Estimates for ideal, clean interfaces

hexagonal NbB2(10-11)/Fe2P-type Pd2Si(0001) stack
functional: surrogate r2SCAN+rVV10
work of interfacial separation: 2.71 J/m²

CdF2(111) with a Na(110) overlayer
functional: surrogate r2SCAN+rVV10
remark: this method failed a lab check: a work of adhesion's change between two substrates
work of separation (WoS): 2.17 J/m²

cubic ScAl3(100)/orthorhombic ZrSi(010) stack
functional: surrogate r2SCAN+rVV10
work of interfacial separation: 2.65 J/m²

P4/mmm CuAu(110) on P63/mcm Nb5N6(10-12)
functional: surrogate r2SCAN+rVV10
work of interfacial separation: 2.07 J/m²